Surrogate-model predictions

formula	theory	remark	work of separation [J/m²]
GeO$_2$(110) (rutile structure) covered by Ir(111)	ML-predicted r2SCAN+rVV10	this method failed a lab check: a work of adhesion's change between two substrates	1.25